LaPd8Cu4 in I4/mmm | ML-r2SCAN | shear modulus G: 44.2 GPa
RhAg2SiSe5 in I4/mmm | ML-r²SCAN+rVV10 | shear modulus G: 18.1 GPa
Zn3AuBa in I4mm | ML-LDA | shear modulus G: 14.9 GPa
SbGeBi in Immm | ML-r²SCAN+rVV10 | shear modulus G: 25.1 GPa
Ta4NaO4F2 in P4/mmm | ML-r2SCAN | shear modulus G: 99 GPa
In12Y3P10N5 in P6_3/mmc | ML-r2SCAN | shear modulus G: 42.6 GPa
In2CdAg in P4/mmm | ML-r2SCAN | shear modulus G: 8.8 GPa
Fe7Se6O21 in R-3m | ML-r2SCAN | shear modulus G: 32.6 GPa